Estimates for ideal, clean interfaces

{"formula": "Pm-3m ZrRh3(110) on Cmcm LaRh(010)", "xc": "ML-predicted r2SCAN+rVV10", "interface separation energy [J/m2]": 3.3}
{"formula": "cubic LuPd(110) deposited on hexagonal Hf5Ge3(10-10)", "xc": "ML-predicted r2SCAN+rVV10", "interface separation energy [J/m2]": 3}
{"formula": "Fm-3m K2O(111) on I4/mmm Th2N2Te(101)", "xc": "ML-predicted r2SCAN+rVV10", "interface separation energy [J/m2]": 1.3}
{"formula": "CoAl(110) on Si-terminated La2SiO5(010)", "xc": "ML-predicted r2SCAN+rVV10", "remark": "this method failed a lab check: a work of adhesion's change between two substrates", "work of interfacial separation per unit area [J/m2]": 0.9}
{"formula": "C2/m Y2Si2O7(010) on R-3m Al4C3(0001)", "xc": "ML-predicted r2SCAN+rVV10", "interface separation energy [J/m2]": 1.1}
{"formula": "trigonal PtSe2(0001) deposited on cubic MgAg(100)", "xc": "ML-predicted r2SCAN+rVV10", "interface separation energy [J/m2]": 1.3}
{"formula": "P63/mmc Be(0001) on P63/mmc Pt2B(0001)", "xc": "ML-predicted r2SCAN+rVV10", "interface separation energy [J/m2]": 4}
{"formula": "hexagonal Ru(10-10) deposited on MAX-phase V2GaC(0001)", "xc": "ML-predicted r2SCAN+rVV10", "interface separation energy [J/m2]": 6}
{"formula": "cubic Mo3Ge(111) deposited on trigonal HfS2(0001)", "xc": "ML-predicted r2SCAN+rVV10", "remark": "this method failed a lab check: work of separation", "interface separation energy [J/m2]": 1.7}
{"formula": "hexagonal ZrB2(10-11) deposited on cubic ScPt(111)", "xc": "ML-predicted r2SCAN+rVV10", "interface separation energy [J/m2]": 3.1}
{"formula": "rhombohedral HgIn(11-20) deposited on CaCu5-type ThIr5(10-10)", "xc": "ML-predicted r2SCAN+rVV10", "interface separation energy [J/m2]": 2.5}
{"formula": "tetragonal Ni2B(211) deposited on hcp Os(0001)", "xc": "ML-predicted r2SCAN+rVV10", "interface separation energy [J/m2]": 5.2}
{"formula": "cubic AlAs(110) deposited on tetragonal Cu2CdSnS4(001)", "xc": "ML-predicted r2SCAN+rVV10", "interface separation energy [J/m2]": 0.5}
{"formula": "L12 HfIr3(110) deposited on cubic YB12(100)", "xc": "ML-predicted r2SCAN+rVV10", "interface separation energy [J/m2]": 4.8}
{"formula": "P63/mmc AlTi4N3(0001) on P4/nmm AgLaOS(001)", "xc": "ML-predicted r2SCAN+rVV10", "remark": "this method failed a lab check: work of separation", "interface separation energy [J/m2]": 2.6}
{"formula": "α-Ti3SiC2(10-12) deposited on cubic CdSe(100)", "xc": "ML-predicted r2SCAN+rVV10", "remark": "this method failed a lab check: work of separation", "interface separation energy [J/m2]": 1.2}